Machine-learning estimates, not calculations

[estimated DFT-HSE06] β-trisilicon tetranitride, nearest-neighbor V_{N}–Hf_{Si} pair (remark: shallow levels aren't counted): E(0/1-) - E_VBM = 2.75 eV
[estimated DFT-HSE06] alpha-quartz SiO2 [P3221], Be on Si's site next to Hf on Si's site (remark: shallow levels aren't counted): E(0/1-) - E_VBM = 2.67 eV
[estimated DFT-HSE06] 4H-carborundum, nearest-neighbor Nᵢ–Cu_{C} pair (remark: shallow levels aren't counted): E(1+/0) - E_VBM = 0.95 eV
[surrogate DFT-HSE06] CuAu-I ordered InGaAs2 [P-4m2], Ti on Ga's site next to interstitial H, an ordered alloy (remark: shallow levels aren't counted): E(2+/0) - E_VBM = 0.47 eV
[surrogate DFT-HSE06] rhombohedral lanthanum aluminum oxide, nearest-neighbor Sr_{Al}–C_{O} pair (remark: shallow levels aren't counted): E(1+/1-) - E_VBM = 3.06 eV
[ML-DFT-HSE06] alpha-aluminium oxide, nearest-neighbor Cᵢ–V_{Al} pair (remark: shallow levels aren't counted): E(1-/2-) - E_VBM = 4.45 eV
[estimated DFT-HSE06] alpha-gallium(III) nitride, nearest-neighbor Ge_{Ga}–Ag_{Ga} pair (remark: shallow levels aren't counted): E(0/1-) - E_VBM = 1.23 eV
[ML-estimated DFT-HSE06] ordered Hf₀.₅Zr₀.₅O₂ [Pc], nearest-neighbor Si_{Hf}–Ga_{O} pair, atomically ordered alloy (remark: shallow levels aren't counted): E(1-/2-) - E_VBM = 4.35 eV
[ML-estimated DFT-HSE06] zinc-blende gallium(III) phosphide, nearest-neighbor Zn_{Ga}–Fe_{Ga} pair (remark: shallow levels aren't counted): E(0/1-) - E_VBM = 0.19 eV
[surrogate DFT-HSE06] β-gallia, nearest-neighbor Oᵢ–C_{Ga} pair (remark: shallow levels aren't counted): E(1+/1-) - E_VBM = 2.67 eV
[ML-predicted DFT-HSE06] monoclinic HfO2 [P21/c], Al on Hf's site next to interstitial Cu (remark: shallow levels aren't counted): E(1+/0) - E_VBM = 2.87 eV
[ML-estimated DFT-HSE06] hexagonal La2O3 [P-3m1], C on O's site next to Sr on La's site (remark: shallow levels aren't counted): E(5+/3+) - E_VBM = 2.65 eV
[surrogate DFT-HSE06] m-zirconium oxide, nearest-neighbor Y_{Zr}–Fe_{Zr} pair (remark: shallow levels aren't counted): E(2+/1+) - E_VBM = 0.17 eV
[ML-estimated DFT-HSE06] cubic yttrium(III) oxide, nearest-neighbor Sn_{Y}–Ag_{Y} pair (remark: shallow levels aren't counted): E(2+/1+) - E_VBM = 0.32 eV
[estimated DFT-HSE06] 2H-aluminium nitride, nearest-neighbor Niᵢ–Nb_{Al} pair (remark: shallow levels aren't counted): E(0/1-) - E_VBM = 5.05 eV
[estimated DFT-HSE06] diamond cubic elemental silicon, nearest-neighbor Coᵢ–Au_{Si} pair (remark: shallow levels aren't counted): E(1+/0) - E_VBM = 0.3 eV
[ML-DFT-HSE06] 2H-WS2 [P63/mmc], Li on W's site next to O on S's site (remark: shallow levels aren't counted): E(2-/3-) - E_VBM = 1.11 eV
[ML-DFT-HSE06] rutile (titania), nearest-neighbor Sc_{Ti}–Ag_{Ti} pair (remark: shallow levels aren't counted): E(1+/0) - E_VBM = 0.32 eV
[surrogate DFT-HSE06] alpha-quartz germanium oxide [P3₁21], nearest-neighbor C_{O}–Al_{Ge} pair (remark: shallow levels aren't counted): E(2+/1+) - E_VBM = 1.91 eV
[surrogate DFT-HSE06] cubic gallium(III) arsenide, nearest-neighbor Zn_{Ga}–Nb_{Ga} pair (remark: shallow levels aren't counted): E(1+/0) - E_VBM = 0.67 eV
[ML-DFT-HSE06] bixbyite In2O3 [Ia-3], Ba on In's site next to Zn on In's site (remark: shallow levels aren't counted): E(0/1-) - E_VBM = 1.26 eV
[ML-DFT-HSE06] wurtzite zinc(II) oxide [P6₃mc], nearest-neighbor Zr_{Zn}–Y_{Zn} pair (remark: shallow levels aren't counted): E(3+/2+) - E_VBM = 2.22 eV
[ML-DFT-HSE06] cubic scandium(III) oxide [Ia3̄], nearest-neighbor Nᵢ–Kᵢ pair (remark: shallow levels aren't counted): E(1-/2-) - E_VBM = 4.12 eV
[ML-estimated DFT-HSE06] zinc-blende SiGe [F-43m], Al on Si's site next to S on Si's site, an ordered alloy (remark: shallow levels aren't counted): E(1+/0) - E_VBM = 0.71 eV
[estimated DFT-HSE06] cuprite dicopper oxide, nearest-neighbor Niᵢ–Mg_{Cu} pair (remark: shallow levels aren't counted): E(1+/0) - E_VBM = 1.52 eV
[ML-estimated DFT-HSE06] rock-salt magnesia, nearest-neighbor Ag_{Mg}–Ag_{Mg} pair (remark: shallow levels aren't counted): E(1+/0) - E_VBM = 0.73 eV
[estimated DFT-HSE06] diamond-cubic germanium, nearest-neighbor Zn_{Ge}–Al_{Ge} pair (remark: shallow levels aren't counted): E(1-/2-) - E_VBM = 0.28 eV
[surrogate DFT-HSE06] zinc-blende InP [F-43m], Mo on In's site next to a vacancy of In (remark: shallow levels aren't counted): E(0/1-) - E_VBM = 0.93 eV
[estimated DFT-HSE06] antiferrodistortive strontium titanium oxide, nearest-neighbor Ta_{Ti}–C_{O} pair (remark: shallow levels aren't counted): E(1+/0) - E_VBM = 2.66 eV
[estimated DFT-HSE06] zinc-blende aluminium arsenide, nearest-neighbor O_{As}–F_{As} pair (remark: shallow levels aren't counted): E(0/1-) - E_VBM = 1.47 eV